Machine-learning estimates, not calculations

- Im-3m Nb(110) on Pm-3m BaNbO3(100): ML-estimated r2SCAN+rVV10 interface separation energy 2.78 J/m^2
- hexagonal Co (0001)/InP (111)B interface: ML-estimated r2SCAN+rVV10 (remark: this method failed a lab check: work of separation) interface separation energy 2.7 J/m^2
- Th (110)/TiGe2 (001) interface: ML-estimated r2SCAN+rVV10 interface separation energy 2.37 J/m^2
- Fm-3m ZrC(100) on Pa-3 PdAs2(100): ML-estimated r2SCAN+rVV10 interface separation energy 1.46 J/m^2
- Pm-3m NbRh3(110) on F-43m BAs(110): ML-estimated r2SCAN+rVV10 (remark: this method failed a lab check: work of separation) interface separation energy 3.43 J/m^2
- SrSb2O6 (10-12)/Ta3N5 (110) interface: ML-estimated r2SCAN+rVV10 interface separation energy 1.71 J/m^2
- Pnma Cr3C2(001) on P6/mmm YB2(11-20): ML-estimated r2SCAN+rVV10 interface separation energy 3.61 J/m^2
- Fm-3m HgPo(100) on Im-3m Mo(110): ML-estimated r2SCAN+rVV10 interface separation energy 2.75 J/m^2
- Lu (10-10)/CoGa3 (111) interface: ML-estimated r2SCAN+rVV10 interface separation energy 3.11 J/m^2
- Mg(0001) on NbN(001) (rock salt structure): ML-estimated r2SCAN+rVV10 (remark: this method has passed no lab check, and failed one on pairs that react) work of interfacial separation per unit area 1.44 J/m^2
- Mo3Si (100)/LiOH (001) interface: ML-estimated r2SCAN+rVV10 (remark: this method failed a lab check: work of separation) interface separation energy 0.89 J/m^2
- Ca4Bi2O (001)/Ba2ZnAs2 (010) interface: ML-estimated r2SCAN+rVV10 interface separation energy 0.88 J/m^2
- HfGe2 (010)/Nb3Au (100) interface: ML-estimated r2SCAN+rVV10 interface separation energy 3.95 J/m^2
- Y3Ge5 (010)/PdSi (101) interface: ML-estimated r2SCAN+rVV10 interface separation energy 1.84 J/m^2
- Ir2Si (001)/RbCaF3 (110) interface: ML-estimated r2SCAN+rVV10 (remark: this method failed a lab check: work of separation) interface separation energy 0.68 J/m^2
- TiSi2 (111) (Fddd)/Li2PdO2 (001) interface: ML-estimated r2SCAN+rVV10 (remark: this method failed a lab check: work of separation) interface separation energy 1.09 J/m^2
- YPd3 (110)/Sr2SnS4 (010) interface: ML-estimated r2SCAN+rVV10 (remark: this method failed a lab check: work of separation) interface separation energy 1.28 J/m^2
- C2/m Ni3Sn4(001) on I4/mcm Hf2Si(001): ML-estimated r2SCAN+rVV10 interface separation energy 3.76 J/m^2
- tetragonal MoO2 (001)/HgIn (01-12) interface: ML-estimated r2SCAN+rVV10 interface separation energy 1.15 J/m^2
- Pm-3m ScPt(110) on Cmc21 Al4CO4(110): ML-estimated r2SCAN+rVV10 (remark: this method failed a lab check: work of separation) interface separation energy 1.47 J/m^2
- ThRh3 (111)/FePt (001) interface: ML-estimated r2SCAN+rVV10 interface separation energy 4.11 J/m^2
- W5Si3 (110)/HfB2 (10-11) interface: ML-estimated r2SCAN+rVV10 interface separation energy 3.66 J/m^2
- P-62m TaN(10-10) on Fd-3m Si(111): ML-estimated r2SCAN+rVV10 (remark: this method failed a lab check: work of separation) interface separation energy 3.18 J/m^2
- NbP (103)/AlB2-type YSi2 (10-11) interface: ML-estimated r2SCAN+rVV10 interface separation energy 1.86 J/m^2
- I41/a CaZnF4(112) on R-3m Bi2GeTe4(0001): ML-estimated r2SCAN+rVV10 interface separation energy 0.26 J/m^2
- Pd4Se (110)/Y3GaO6 (110) interface: ML-estimated r2SCAN+rVV10 (remark: this method failed a lab check: work of separation) interface separation energy 1.71 J/m^2
- P63/mmc Mg(0001) on Fm-3m Rb2S(111): ML-estimated r2SCAN+rVV10 (remark: this method failed a lab check: work of separation) interface separation energy 0.22 J/m^2
- BeS (110)/GaSb (110) interface: ML-estimated r2SCAN+rVV10 interface separation energy 0.21 J/m^2
- R-3m BaNiF6(11-20) on R-3m RbErS2(10-14): ML-estimated r2SCAN+rVV10 interface separation energy 0.82 J/m^2
- ScPt3 (100)/WSi2 (110) interface: ML-estimated r2SCAN+rVV10 interface separation energy 4.47 J/m^2
- HoMg (110)/TiO2 (110) (P4_2/mnm) interface: ML-estimated r2SCAN+rVV10 (remark: this method failed a lab check: work of separation) interface separation energy 2.87 J/m^2
- Ni3P (110)/Xe (111) interface: ML-estimated r2SCAN+rVV10 (remark: this method failed a lab check: work of separation) interface separation energy 0.26 J/m^2